At the ML-hybrid DFT (HSE06) level, Ca3MnO4 (space group Pmmm) shows an estimated band gap of 4.21 eV.
At the ML-r²SCAN+rVV10 level, rhombohedral BaTiO3(11-20) covered by orthorhombic GdAlO3(001) (remark: this method failed a lab check) shows a work of separation (WoS) of 3.18 J/m².
At the ML-DFT (r2SCAN) level, Pb2Sc4HfO12 (space group P1) shows an estimated band gap of 2.37 eV.
At the ML-DFT (r2SCAN) level, Zn2AuSbO6 (space group P-1) shows an estimated band gap of 1.66 eV.